Estimated by a model fitted to DFT

Task: estimate the estimated r2SCAN+rVV10 result for R3m NiS(11-20) on P-6m2 WC(10-11).
Answer: work of separation 3.1 J/m²